README: all listed values are machine-learned estimates of what the stated method would give and should not be cited as calculations or measurements. Some random noise has been added.

Evaluating the binding energy (energy cost of separating the pair) for neutral pair from neutral constituents for Na on Ge's site next to interstitial Al in zinc-blende SiGe (F-43m, an ordered alloy) with estimated HSE gives 4.90 eV.
With estimated r²SCAN, the interface segregation energy (referenced to the dopant inside the semiconductor, negative if the best interface site attracts it) for an interstitial niobium atom sitting between the ZrGe (FeB type) film and the SiGe(001) surface (remark: an idealized interface) is -3.1 eV.
With estimated r2SCAN+rVV10, the interfacial work of separation for Pb(001) on Ti$_2$N(111) with 10.4 atoms/nm² of oxygen between them (remark: this method has passed no lab check, and failed one on pairs that react) is 0.79 J m⁻².
The estimated HSE number for the binding energy E$_{b}$ (energy released on pairing) for neutral defects of Pt$_{\mathrm{Si}}$-Sr$_{\mathrm{Si}}$ in diamond cubic Si is 1.4 eV.
The predicted sequential binding energy (energy with which the preformed neutral cluster holds one further neutral interstitial) for the B4V cluster in Si (silicon) after capturing chlorine at an interstitial site, using estimated HSE, is 5.1 eV.
For the binding energy (positive if they attract) (between neutral defects) of the Br–Si complex (Br_N–Si_N) in wurtzite AlN (P6_3mc), estimated HSE yields 3.27 eV.
Property: separation energy per unit area (after relaxation, impurity kept on the side that minimizes the energy); system: the Au(111)/RhSi(001) stack with 3.7 atoms of sulfur per square nanometre between the layers (remark: this method has passed no lab check, and failed one on pairs that react); estimated r2SCAN+rVV10 value: about 0.9 J m⁻².
The estimated HSE value of the pair binding energy (positive if bound) for neutral pair from neutral constituents for the H_As–Te_As complex in zinc blende AlAs is 1.9 eV.
In the case of one manganese atom in an interstitial position bound to a monovacancy with three Ga substituted in its first shell in diamond-cubic Ge (Fd-3m), the trap binding energy (last interstitial only, all species neutral, positive if trapped) from estimated HSE is 2.60 eV.
What does estimated r²SCAN give for the relaxed work of separation of the Pd(111)-on-NbN(001) interface carrying 7.2e14 boron atoms per square centimetre (remark: not checked against measurements)? 1.9 J m⁻².
The interfacial segregation energy for the Zn_i defect where Zr$_2$Cu meets Si(111) (remark: an idealized interface), according to estimated r²SCAN, is -2.4 eV.
The estimated r2SCAN+rVV10 number for the relaxed separation energy per unit area of the Sn(100)/OsB$_2$(210) junction incorporating nitrogen at a coverage of 0.17 ML (remark: this method has passed no lab check, and failed one on pairs that react) is 1.81 J m⁻².
For Na(110)/Si-terminated CoSi(111) with an amount of carbon equivalent to 1.70 ML between film and substrate (remark: not checked against measurements), we find the estimated r²SCAN relaxed separation energy per unit area to be 1.7 J m⁻².
For a system consisting of Pd_Si–N_Si in Si, the estimated HSE E_bind for neutral pair from neutral constituents (isolated defects minus complex) is 2.4 eV.
Estimated r²SCAN puts the film-substrate work of separation (including relaxation, with the impurity remaining on the surface where it is more stable) for polar orthorhombic hafnia-type HfO$_2$(100) coated with Rh(001), with 6.9e14 atoms/cm² of hydrogen at the boundary (remark: not checked against measurements) at 0.5 J m⁻².
What does estimated r²SCAN give for the energy of segregation (dopant at the optimal interface site minus dopant in the semiconductor) of the Cl_i defect at the interface of Er on Si(001) (remark: an idealized interface)? -5.5 eV.
Estimated r²SCAN | the Bi_Ge substitutional defect at the junction of Yb$_3$Si$_5$ (AlB2 type with ordered vacancies) and Ge(001) (remark: an idealized interface) | best-site segregation energy | -1.7 eV
Estimated r2SCAN+rVV10 predicts the relaxed adhesion energy (work per area to split the interface, minimized over which surface keeps the impurity) for Re(0001) in contact with MgWO$_4$($\bar{1}$11) across an interface containing 11.2 boron atoms per square nanometre (remark: this method failed a lab check: a work of adhesion's change between two substrates) to be 1.3 J m⁻².
